compound	symmetry	functional	ΔEf [eV/atom]
CuHg3AlO5	Pc, No. 7	ML-r2SCAN+rVV10	-1.15
LaYScAlO6	P1, No. 1	ML-DFT-r2SCAN	-3.70
Ra2Sr3Nb10S30	P1	ML-DFT-r2SCAN	-1.41
CsK2CeCl6	R3	ML-r2SCAN+rVV10	-2.44